These calculated values have been blurred a little, so none is exact.

When monolayer WSi2N4 on a TaS2 electrode is treated with approximate r2SCAN+rVV10, the unrelaxed work of separation is 0.0 J/m².
Method: approximate DFT (r2SCAN); property: upper bound on the migration barrier (within the (0 1 0) plane); structure: tin interstitial migration in HfO2 (Pca2_1, #29, polar orthorhombic, net charge +4) (remark: r2SCAN's barrier changed by +0.41 eV from the smaller supercell to the larger, so it may not be converged in the cell's size); value: about 3.0 eV.
If you need the segregation energy per defect for a (10-11) grain boundary in Ru with vacancies at both the loose site and the tight site, approximate DFT (r2SCAN) gives -2.8 eV.
Approximate DFT (r2SCAN) puts the segregation energy (from the interior of GaAs) for S substituting for As at the Al0.5Ga0.5As/GaAs(001) heterointerface (1.56×10¹⁴ per cm²) at about -0.2 eV.
This section concerns rhombohedral NaHF2 (01-12) with a hexagonal BN (0001) overlayer, whose conduction offset (film less substrate) in approximate r2SCAN+rVV10 with HSE06 band edges is about -1.29 eV.
The approximate r2SCAN+rVV10 with HSE06 band edges prediction for the conduction offset (film less substrate) of R-3m YOF(0001) on C2/c Nb2O5(001) is about 2.9 eV.
At the approximate DFT (r2SCAN) level, the migration barrier (along [0 1 0]) for calcium interstitial migration in InGaZnO4 (P2/m, #10, ordered crystalline, doubly positive) is about 1.66 eV.
The entry for Hf migration by the interstitial mechanism in SnO (P4/nmm, tetragonal, charge +2) (remark: r2SCAN's barrier changed by +0.37 eV from the smaller supercell to the larger, so it may not be converged in the cell's size; In r2SCAN a form with the displaced host atom further from the guest, or the host further rearranged, lies up to 0.5 eV below the lowest compact form) records the approximate hybrid DFT (HSE06) migration barrier (within the (0 0 1) plane) as 2.53 eV.
For Si0.21875Ge0.78125/Si0.90625Sn0.09375 on Si0.5Ge0.5(001), the hole barrier from the first layer into the second at the approximate HSE06+SOC level of theory is 0.57 eV.
Estimated top of the highest hop in which the guest moves for vacancy-mediated tantalum diffusion on the zirconium sublattice in ZrO2 (P2_1/c, #14, monoclinic, triply negative) (approximate DFT (r2SCAN)): 1.84 eV.
The approximate r2SCAN+rVV10 with HSE06 band edges number for the hole barrier of orthorhombic PtSi (011) on top of orthorhombic GeS (100) (remark: this method failed a lab check: a barrier's change between two metals on one substrate) is 1.3 eV.
Result for the H_i–C_Si center in β-Si3N4 (P6_3/m, #176), approximate PBE0 level, binding energy (positive if they attract) (C_Si(0) + H_i(+1) → C_Si–H_i(+1)): 1.27 eV.
